Rough figures, taken from calculations and perturbed at random

Calculations on the complex formed by a C substitutional and an Au substitutional in diamond cubic Si with approximate HSE06 yield a binding energy (Au_{Si}¹⁻ + C_{Si}⁰ → (Au_{Si}–C_{Si})¹⁻, positive if bound) of 0.29 eV.